## amorphous Sr54Si46 oxynitride with 7% N
ML-r2SCAN results
remark: a learned potential made the glass
formation energy: -3.03 eV/atom

## interface between K (110) and YF3 (001)
ML-r²SCAN+rVV10 results
remark: this method failed a lab check
work of interfacial separation per unit area: 0.53 J/m²

## La12Ti32Al2Ga3N4(130) surface (space group I4/m)
ML-r2SCAN results
E_surf: 1.38 J/m²

## LaCu2Zn2 (space group I4/mmm)
ML-r2SCAN results
compression modulus: 85 GPa

## amorphous SiO2/HfO2 with an oxide layer of 50% Dy and 50% Po
ML-r2SCAN results
remark: a learned potential made the glass; this method failed a lab check; the HfO2 is largely crystalline
ΔV_th: -0.721 V

## MnNiGa (space group P63/mmc)
ML-r2SCAN results
predicted energy band gap: 0.00 eV

## interface between Fe (110) and YPO4 (100)
ML-r²SCAN+rVV10 with HSE06 band edges results
electron injection barrier: 3.46 eV

## Co3Rh4Pt(10-12) surface (space group P63/mmc)
ML-r2SCAN results
vacuum work function: 4.72 eV

## ZrTi3Au6C2 (space group P-31m)
an ML model of the bands' velocities (r²SCAN, with PBEsol's spin-orbit correction) results
r2SCAN plasma frequency: 3.19 eV

## amorphous Ge-Se-Te (26 at.% Se and 20 at.% Te, balance Ge)
ML-r²SCAN+rVV10 results
remark: a learned potential made the glass
mass density (ρ): 5.14 g/cm3

## Mn2AgAl (space group Fm-3m)
ML-r2SCAN results
resistivity ρ at 300 K: 23.2 micro-ohm cm

## Mn2CoRh (space group I-4m2), (001) surface
ML-PBEsol results
vacuum work function: 4.58 eV

## CdAlSbSe (space group Pca21)
ML-HSE06 results
predicted energy band gap: 1.80 eV

## amorphous SiO2/HfO2 with a mixed-oxide dipole layer (50% Mo, 50% V)
ML-r2SCAN results
remark: a learned potential made the glass; this method failed a lab check; the HfO2 is largely crystalline
ΔV_th: -0.246 V

## AuInGeS4 (space group I-4), temperature: 300
ML-r2SCAN results
Tr(κ_L)/3 of the isotopically pure material at 300 K (BTE, r2SCAN functional): 0.76 W/m-K

## Li3MnV3P14HO44 (space group P-1)
ML-HSE06 results
predicted energy band gap: 2.53 eV